Approximate values: calculated results with some random noise added.

Within approximate DFT-r2SCAN, the 3D migration barrier for diffusion of interstitial Co in Si (q = +1, unpaired electrons: 2) comes to about 0.85 eV.
The predicted 3D migration barrier for diffusion of interstitial N in cubic Sc2O3 (Ia-3, bixbyite, q = -3) (remark: In r2SCAN a form with the displaced host atom further from the guest, or the host further rearranged, lies up to 0.3 eV below the lowest compact form), using approximate DFT-HSE06, is 2.3 eV.
Q: What is the approximate DFT-HSE06 E_m along [0 0 1] for diffusion of interstitial Ag in trigonal GeO2 (P3121, α-quartz, q = +1)? A: 0.27 eV.
Within the approximate DFT-r2SCAN approximation, the energy barrier for migration within the (0 0 1) plane for diffusion of interstitial Ni in trigonal La2O3 (P-3m1, hexagonal, q = +2, unpaired electrons: 2) (remark: The lowest form's or the saddle's largest moves, in the smaller cell and then in HSE06, add up to over 0.8 Å, so HSE06's value is less sure) takes the value about 1.0 eV.
Approximate DFT-HSE06 | diffusion of interstitial Pt in tetragonal GaInAs2 (P-4m2, ordered zinc-blende, q = 0) | 3D migration barrier | 0.45 eV
Going by approximate DFT-r2SCAN, the E_m along [0 1 0] for diffusion of interstitial Br in monoclinic ZnGaInO4 (P2/m, ordered crystalline, q = +1) should be 1.4 eV.
The approximate DFT-r2SCAN functional places the 3D migration barrier for diffusion of the Mn_Au-V_Au complex in Au at about 0.4 eV.
The approximate DFT-HSE06 prediction for the 3D migration barrier of diffusion of interstitial Au in tetragonal TiO2 (I41/amd, anatase, q = +3) is 0.9 eV.
